Machine-learning estimates, not calculations

Crystal & Theory & Remark & Work of separation [J/m²] \\
\hline
hexagonal NiSb(0001)/3C-Ag(110) stack & ML-r2SCAN+rVV10 & - & 2.2 \\
CrVO4-type InVO$_4$(011)/cubic GaP(110) stack & ML-r2SCAN+rVV10 & - & 0.73 \\
Fd-3m Si(110) on Cmce BaB2Se6(001) & ML-r2SCAN+rVV10 & - & 0.96 \\
R-3m RbDyO2(0001) on Pn-3m Cu2O(111) & ML-r2SCAN+rVV10 & - & 0.6 \\
orthorhombic RuB$_2$(110)/rhombohedral Sr$_2$NI(0001) stack & ML-r2SCAN+rVV10 & this method failed a lab check: work of separation & 0.3 \\
rhombohedral BaSiF$_6$(11$\bar{2}$0)/rhombohedral Sr$_2$NI(0001) stack & ML-r2SCAN+rVV10 & - & 0.2 \\
orthorhombic Y$_3$Ge$_5$(001)/bct In(110) stack & ML-r2SCAN+rVV10 & - & 1.17 \\
cubic Nb$_3$Ge(110)/cubic ZnS(110) stack & ML-r2SCAN+rVV10 & this method failed a lab check: work of separation & 2.48 \\
hexagonal Sc$_5$Ge$_3$(10$\bar{1}$0)/cubic KMgF$_3$(100) stack & ML-r2SCAN+rVV10 & this method failed a lab check: work of separation & 0.89 \\
orthorhombic TlAgTe(001)/ε-GaSe(0001) stack & ML-r2SCAN+rVV10 & - & 0.21 \\
cubic Nb$_3$Ge(100)/orthorhombic CuSe$_2$(010) stack & ML-r2SCAN+rVV10 & - & 3.32 \\
orthorhombic Ta$_5$B$_6$(010)/hexagonal MoS$_2$(0001) stack & ML-r2SCAN+rVV10 & this method failed a lab check: work of separation & 0.46 \\